Surrogate-model predictions

At the ML-HSE06 level, the Ru_Si–V_Si complex in charge state 0 in 3C-SiC shows an activation energy for migration of 5.12 eV.
At the ML-HSE06 level, the first-neighbour pair formed by interstitial Li and substitutional F on the O site in α-quartz SiO2 shows a reaction energy gain for F_O(-1) + Li_i(+1) → F_O–Li_i(0) of 1.76 eV.
According to surrogate HSE06, a complex of interstitial H and the B_Ga substitutional defect at nearest-neighbour separation in β-Ga2O3 has a binding energy (positive if they attract) (between neutral defects) of 0.57 eV.
According to estimated HSE06, P on Si's site next to interstitial vanadium (V, which isn't a vacancy) in diamond cubic Si (space group Fd-3m) (remark: shallow levels aren't counted) has a (2+/1+) CTL above the VBM of 0.49 eV.
According to ML-predicted r2SCAN, B_i in Ir (fcc) has a long-range migration barrier of 1.38 eV.
At the ML-HSE06 level, substitutional Se on the O sublattice paired with substitutional Sn on the Ge sublattice in quartz-type GeO2 (remark: shallow levels aren't counted) shows a position of the +3/+2 level above the VBM of 0.38 eV.
At the ML-estimated r2SCAN level, Al-site Ag with an adjacent Al vacancy carrying total charge -4 in α-Al2O3 shows a hopping barrier for long-range diffusion of 2.38 eV.
At the surrogate r2SCAN level, Zn in interstitial configuration carrying total charge +2 in zinc-blende AlAs shows a diffusion barrier of 0.43 eV.